# Approximate values from a learned model (not calculations)

1. BiCa2SbSr2Te (space group I4mm): ML-r²SCAN+rVV10 and r²SCAN largest shear thickness coupling k2 0 %
2. Mn2NiRh4Sb2Sr (space group P4/mmm): ML-r2SCAN lowest plasma frequency 2.2 eV
3. AgAlCuHf (space group F-43m): ML-r2SCAN volume 16 Å³/atom
4. Ag3InMg4 (space group Pmm2): ML-r2SCAN sunlight absorbed by an opaque piece 20 %
5. Ba5Be4Ho8O21 (space group I4/m): ML-r2SCAN vibrational free energy (600 K) -64 meV/atom
6. tetragonal Sn(110)/orthorhombic Zn2SnO4(001) [spinel (100)]: ML-r²SCAN+rVV10 interface dipole 0.5 eV
7. I6InNiTl (space group P4/nbm): ML-r²SCAN+U+rVV10 electron mass (along c) 3 m_e
8. AlF6InMn (space group P312): ML-r²SCAN+U electron density of states mass 0.8 m_e
9. AmO12P2SnSr3 (space group C2/m): ML-r²SCAN+U estimated least direct gap 1.0 eV
10. CuMn2RhSb2 (space group R3m): ML-r2SCAN log moment slope with log volume 0.4
11. As4Cd3Li4Zn (space group P4/nmm), evaluated at temperature T = 300 K: ML-r2SCAN heat capacity weighted anharmonic linewidth percent of frequency 5.2
12. Ba3H2Sn7 (space group Cmmm): ML-r2SCAN volume 29 Å³/atom
13. BaK2GeSe4 (space group I222): ML-r2SCAN Debye temperature of the mean phonon frequency 234 K
14. Cl6Ge2Sn (space group P-3m1): ML-r²SCAN+rVV10 electron density of states mass 1.0 m_e
15. lutetium orthotantalate (space group P2/c), Ta self-interstitial: ML-HSE06 (remark: further charges may be stable) transition level below conduction band (+1/0) 1.4 eV
16. Fe3La2MnRu4 (space group R-3m): ML-r2SCAN lowest plasma frequency 1.8 eV